Pm-3m LaB6(111) on P-4m2 Si3Ge(210) [diamond structure (310)] | ML-r²SCAN+rVV10 (remark: this method failed a lab check) | work of separation 1.52 J/m²
film of Bi (0001) on BiOBr (001) | ML-r²SCAN+rVV10 (remark: this method failed a lab check) | work of separation 0.28 J/m²
F-43m InAs(110) on P-4m2 AlGaAs2(112) [zincblende (110)] | ML-r²SCAN+rVV10 (remark: this method failed a lab check) | work of separation 1.16 J/m²
film of CuTe (001) on CdZnTe2 (100) [zincblende (110)] | ML-r²SCAN+rVV10 (remark: this method failed a lab check) | work of separation 0.20 J/m²
film of TaRu (110) on MoSe2 (0001) | ML-r²SCAN+rVV10 (remark: this method failed a lab check) | work of separation 1.48 J/m²
film of Ni3S2 (21-31) on Ti2AlN (0001) | ML-r²SCAN+rVV10 (remark: this method failed a lab check) | work of separation 4.07 J/m²
Fm-3m Na2S(110) on C2/m SrBi2O4(100) | ML-r²SCAN+rVV10 (remark: this method failed a lab check) | work of separation 0.37 J/m²
film of ZrB12 (111) on Ga2AsP (001) [zincblende (100)] | ML-r²SCAN+rVV10 (remark: this method failed a lab check) | work of separation 2.18 J/m²
film of WN (10-10) on NbP (101) | ML-r²SCAN+rVV10 (remark: this method failed a lab check) | work of separation 2.07 J/m²
film of PrH2 (111) on Hf2Ge (101) | ML-r²SCAN+rVV10 (remark: this method failed a lab check) | work of separation 1.89 J/m²
Fm-3m PbTe(110) on R3m MoS2(0001) | ML-r²SCAN+rVV10 (remark: this method failed a lab check) | work of separation 0.28 J/m²
F-43m CdSe(100) on C2/m As2Te3(201) | ML-r²SCAN+rVV10 (remark: this method failed a lab check) | work of separation 0.28 J/m²
film of TaVO5 (010) on Cu3Al (001) | ML-r²SCAN+rVV10 (remark: this method failed a lab check) | work of separation 1.11 J/m²
film of ZnGeP2 (110) on SnO2 (110), fit 2 | ML-r²SCAN+rVV10 (remark: this method failed a lab check) | work of separation 1.24 J/m²
film of NdOBr (001) on rhombohedral Al2O3 (11-23) | ML-r²SCAN+rVV10 (remark: this method failed a lab check) | work of separation 0.47 J/m²
film of cubic ZrO2 (110) on MgAl2C2 (10-11) | ML-r²SCAN+rVV10 (remark: this method failed a lab check) | work of separation 1.64 J/m²